ML-r2SCAN+rVV10 predicts that a-SrO–La2O3 (69.3 mol% SrO, 30.7 mol% La2O3) (remark: a learned potential made the glass) has a formation energy of -3.3 eV per atom.

ML-r2SCAN+rVV10 gives a-Nb37Ge28Se30S5 (at.%) (remark: a learned potential made the glass) a formation energy of -0.5 eV per atom.

ML-DFT (r2SCAN) gives W53Nb43Co4 metallic glass (at.%) (remark: a learned potential made the glass) a formation energy of 0.3 eV per atom.

ML-r2SCAN+rVV10 predicts that a-Ge43As24Te33 (at.%) (remark: a learned potential made the glass) has a formation energy of 0.1 eV per atom.

ML-DFT (r2SCAN) predicts that Fe43Cr17Hf13P27 metallic glass (at.%) (remark: a learned potential made the glass) has a formation energy of -0.3 eV per atom.

ML-r2SCAN+rVV10 gives a-P9Te8S83 (at.%) (remark: a learned potential made the glass) a formation energy of 0.0 eV per atom.

ML-DFT (r2SCAN) gives Co84Hf11P5 metallic glass (at.%) (remark: a learned potential made the glass) a formation energy of 0.0 eV per atom.

ML-r2SCAN+rVV10 gives amorphous Si29C41N20H10 at 2.497 g/cm³ (remark: a learned potential made the glass) a formation energy of -0.1 eV per atom.

ML-r2SCAN+rVV10 gives a-Ge34Te32Se34 (at.%) (remark: a learned potential made the glass) a formation energy of -0.1 eV per atom.

ML-r2SCAN+rVV10 predicts that amorphous Hf50Ti28Al22 oxide (remark: a learned potential made the glass) has a formation energy of -3.5 eV per atom.

ML-r2SCAN+rVV10 predicts that a-In2O3-ZnO-SnO2 (molar ratio 30.7:47.1:22.2) (remark: a learned potential made the glass) has a formation energy of -1.7 eV per atom.

ML-r2SCAN+rVV10 gives a-P2O5–In2O3–MgO (47.7 mol% P2O5, 39.3 mol% In2O3, 13.1 mol% MgO) (remark: a learned potential made the glass) a formation energy of -2.3 eV per atom.

ML-r2SCAN+rVV10 predicts that a-Y2O3–Al2O3–TiO2 (38.8 mol% Y2O3, 26.4 mol% Al2O3, 34.7 mol% TiO2) (remark: a learned potential made the glass) has a formation energy of -3.6 eV per atom.

ML-r2SCAN+rVV10 predicts that a-Al2O3–MgO–K2O (49.6 mol% Al2O3, 42.5 mol% MgO, 7.9 mol% K2O) (remark: a learned potential made the glass) has a formation energy of -3.1 eV per atom.

ML-r2SCAN+rVV10 predicts that a-SrO–Ga2O3 (67.5 mol% SrO, 32.5 mol% Ga2O3) (remark: a learned potential made the glass) has a formation energy of -2.6 eV per atom.

ML-r2SCAN+rVV10 predicts that a-ZnO–WO3–SiO2–In2O3 (48 mol% ZnO, 27.6 mol% WO3, 22.4 mol% SiO2, 2 mol% In2O3) (remark: a learned potential made the glass) has a formation energy of -2.2 eV per atom.

ML-r2SCAN+rVV10 predicts that amorphous Te65Zr30Ta5 oxide (remark: a learned potential made the glass) has a formation energy of -2.0 eV per atom.

ML-r2SCAN+rVV10 predicts that a-Sn19Te72S9 (at.%) (remark: a learned potential made the glass) has a formation energy of 0.0 eV per atom.

ML-r2SCAN+rVV10 gives a-HfO2–ZnO (61 mol% HfO2, 39 mol% ZnO) (remark: a learned potential made the glass) a formation energy of -3.1 eV per atom.

ML-DFT (r2SCAN) predicts that Co93Nb5P2 metallic glass (at.%) (remark: a learned potential made the glass) has a formation energy of 0.1 eV per atom.

ML-r2SCAN+rVV10 gives amorphous Si63Hf21B16 oxide (remark: a learned potential made the glass) a formation energy of -3.0 eV per atom.

ML-r2SCAN+rVV10 predicts that a-TiO2–HfO2–Al2O3–Nb2O5 (45 mol% TiO2, 36.7 mol% HfO2, 9.5 mol% Al2O3, 8.9 mol% Nb2O5) (remark: a learned potential made the glass) has a formation energy of -3.3 eV per atom.

ML-r2SCAN+rVV10 gives a-Nb0.63Si0.37O1.95N0.24 (remark: a learned potential made the glass) a formation energy of -2.7 eV per atom.

ML-r2SCAN+rVV10 gives a-Sr25Ge19Te49Se7 (at.%) (remark: a learned potential made the glass) a formation energy of -0.6 eV per atom.